Learned estimates of DFT results for real and hypothetical materials (not simulated directly).

Ru2IrO5 in C2/c by ML-r²SCAN → states at Fermi level 0.445 per eV per atom
Ni₈Fe₁₂GaZn₃ in I4₁md by ML-r²SCAN → states at Fermi level 0.584 per eV per atom
NiScYSb in F-43m by ML-r²SCAN → states at Fermi level 0.573 per eV per atom
Mn₄YLaP₄ in P4/mmm by ML-r²SCAN → states at Fermi level 0.445 per eV per atom